Machine-learning estimates, not calculations

We ran ML-HSE06 on Sb on Zr's site next to interstitial Fe in HfZrO4 (Pc) (an ordered alloy) (remark: shallow levels aren't counted) and found that its (−/2−) double acceptor level above the valence band is 5.23 eV.
When the Cr–C complex (Cr$_{\mathrm{i}}$–C$_{\mathrm{N}}$) in AlN is calculated with ML-HSE06, the pairing energy (isolated defects minus complex) for E$_F$ = E$_v$ + E$_g$/2 is 1.48 eV.
We ran surrogate HSE06 on the Cl–Ag complex (Cl$_{\mathrm{i}}$–Ag$_{\mathrm{Zr}}$) in zircon (ZrSiO$_4$) (remark: shallow levels aren't counted) and found that its (+/0) donor level above the valence band is 0.47 eV.
We ran ML-predicted r²SCAN on vacancy-assisted diffusion of substitutional Mo on Ti sites in rutile TiO$_2$ (q = -2) and found that its migration barrier is 2.27 eV.
We ran surrogate HSE06 on the K–Cr complex (K$_{\mathrm{i}}$–Cr$_{\mathrm{i}}$) in AlAs and found that its pairing energy (isolated defects minus complex) for neutral pair from neutral constituents is 0.29 eV.
We ran ML-predicted HSE06 on the W–P complex (W$_{\mathrm{Zr}}$–P$_{\mathrm{Zr}}$) in m-ZrO$_2$ (remark: shallow levels aren't counted) and found that its (−/3−) transition level above the valence band is 4.78 eV.
When diffusion of interstitial C in ZnTe (q = 0) is calculated with ML-estimated r²SCAN, the migration barrier is 0.59 eV.
We ran ML-estimated HSE06 on the Zn–Ga complex (Zn$_{\mathrm{Si}}$–Ga$_{\mathrm{Si}}$) in low quartz (SiO$_2$) and found that its pairing energy (isolated defects minus complex) for p-type limit, E$_F$ = E$_v$ is 0.97 eV.
When the Si–Cl complex (Si$_{\mathrm{C}}$–Cl$_{\mathrm{C}}$) in cubic diamond (C) is calculated with ML-HSE06 (remark: shallow levels aren't counted), the (3+/2+) triple donor level below the conduction band is 4.28 eV.
We ran ML-predicted r²SCAN on diffusion of interstitial Ti in 3C-SiC (q = +2) and found that its migration barrier is 2.43 eV.
We ran ML-estimated HSE06 on the H–F complex (H$_{\mathrm{i}}$–F$_{\mathrm{As}}$) in GaAs and found that its pairing energy (isolated defects minus complex) for (F$_{\mathrm{As}}$-H$_{\mathrm{i}}$)′ formed from F$_{\mathrm{As}}^{×}$ + H$_{\mathrm{i}}$′ is 1.51 eV.
When Ag migration by the vacancy mechanism in GaSb (F-43m) (zinc-blende, on Ga's site, paired with a vacancy of Ga, charge +1) is calculated with ML-predicted r²SCAN, the migration barrier is 1.41 eV.
We ran surrogate HSE06 on the Ta–O complex (Ta$_{\mathrm{Si}}$–O$_{\mathrm{N}}$) in beta-Si$_3$N$_4$ and found that its pairing energy (isolated defects minus complex) for (O$_{\mathrm{N}}$-Ta$_{\mathrm{Si}}$)$^{••}$ formed from O$_{\mathrm{N}}^{•}$ + Ta$_{\mathrm{Si}}^{•}$ is -0.44 eV.
We ran ML-estimated HSE06 on Sc on Ga's site next to Te on N's site in wurtzite GaN (P63mc) (remark: shallow levels aren't counted) and found that its (2+/+) double donor level above the valence band is 0.31 eV.
When a vacancy of O next to interstitial H in Si2N2O (Cmc21) is calculated with ML-HSE06, the pairing energy (isolated defects minus complex) for (V$_{\mathrm{O}}$-H$_{\mathrm{i}}$)$^{×}$ formed from V$_{\mathrm{O}}^{×}$ + H$_{\mathrm{i}}^{×}$ is 1.76 eV.
When the K–N complex (K$_{\mathrm{i}}$–N$_{\mathrm{Si}}$) in Si is calculated with ML-HSE06 (remark: shallow levels aren't counted), the (+/0) donor level above the valence band is 0.14 eV.
We ran ML-HSE06 on the H–Be complex (H$_{\mathrm{i}}$–Be$_{\mathrm{In}}$) in bixbyite In$_2$O$_3$ and found that its pairing energy (isolated defects minus complex) for (Be$_{\mathrm{In}}$-H$_{\mathrm{i}}$)$^{×}$ formed from Be$_{\mathrm{In}}$′ + H$_{\mathrm{i}}^{•}$ is 1.11 eV.
When the P–Ga complex (P$_{\mathrm{O}}$–Ga$_{\mathrm{Mg}}$) in MgO is calculated with surrogate HSE06, the pairing energy (isolated defects minus complex) for neutral pair from neutral constituents is 4.46 eV.
When the Ga–Ga complex (Ga$_{\mathrm{Ge}}$–Ga$_{\mathrm{Ge}}$) in argutite (GeO$_2$) is calculated with ML-HSE06, the pairing energy (isolated defects minus complex) for E$_F$ = E$_v$ + E$_g$/2 is -0.44 eV.
We ran ML-estimated HSE06 on the Mg–Al complex (Mg$_{\mathrm{Ti}}$–Al$_{\mathrm{Sr}}$) in tetragonal TiSrO$_3$ (I4/mcm) and found that its pairing energy (isolated defects minus complex) for neutral pair from neutral constituents is 2.59 eV.
We ran ML-predicted HSE06 on the Fe–Na complex (Fe$_{\mathrm{i}}$–Na$_{\mathrm{Hf}}$) in monoclinic HfO$_2$ (P2$_1$/c) and found that its pairing energy (isolated defects minus complex) for n-type limit, E$_F$ = E$_c$ is 0.17 eV.
When the Mg–Ca complex (Mg$_{\mathrm{Ga}}$–Ca$_{\mathrm{Ga}}$) in CuAu-I ordered GaInAs$_2$ (ordered alloy phase) is calculated with estimated HSE06, the pairing energy (isolated defects minus complex) for (Ca$_{\mathrm{Ga}}$-Mg$_{\mathrm{Ga}}$)$^{×}$ formed from Ca$_{\mathrm{Ga}}$′ + Mg$_{\mathrm{Ga}}$′ + 2 h⁺ is -0.03 eV.
We ran ML-HSE06 on Be on Al's site next to interstitial O in alpha-Al2O3 (R-3c) (remark: shallow levels aren't counted) and found that its (0/−) acceptor level above the valence band is 2.12 eV.
When diffusion of interstitial Cr in ZnSe (q = +1) is calculated with surrogate r²SCAN, the migration barrier is 0.46 eV.